README: all listed values are machine-learned estimates of what the stated method would give and should not be cited as calculations or measurements. Some random noise has been added.

For Co on Si's site next to Hf on Si's site in diamond cubic Si (Fd-3m), the binding energy E$_b$ (neutral pair from neutral constituents, positive means attraction) at the surrogate HSE06 level of theory is about 1.68 eV.
The surrogate r2SCAN data give the interface segregation energy (referenced to the dopant inside the semiconductor, negative if the best interface site attracts it) for interstitial Na located at the Si(110)/V boundary (remark: an idealized interface) as -2.33 eV.
The solute segregation energy (energy with the dopant at its preferred interface site less that with it in the semiconductor) for the W interstitial at the BaSi (relaxed from COD 2311051)/Si(100) interface (remark: an idealized interface), according to surrogate r2SCAN, is -1.3 eV.
In surrogate r2SCAN, the solute segregation energy (energy with the dopant at its preferred interface site less that with it in the semiconductor) associated with Pd at an interstitial site at the buried interface of ScIr₂-covered Ge(111) (remark: an idealized interface) is -2.3 eV.
Going by surrogate HSE06, the interstitial trapping energy for the complex formed when the O_i defect joins the C3V complex in diamond-cubic germanium (Fd-3m) (remark: all defects neutral) should be 1.91 eV.
For a system consisting of a single C3ZnV defect in diamond-cubic germanium (Fd3̄m), the surrogate HSE06 total complex binding energy (summed formation energies of the neutral constituents minus that of the neutral cluster) is 1.2 eV.
The surrogate r2SCAN value of the segregation energy (energy change on moving the dopant from inside the semiconductor to its most stable interface site) for Al at an interstitial site at the Si(100) face beneath a layer of Zn₀.₇Zr₀.₃O₁.₃ (remark: an idealized interface; a learned potential made the glass) is -5.2 eV.
If you need the interfacial work of separation (both surfaces relaxed, impurity retained by the one that binds it more strongly) for W(110) bonded to CaF₂(111) with 1.2e15 atoms/cm² of Cl in between (remark: not checked against measurements), surrogate r2SCAN gives 0.3 J/m².
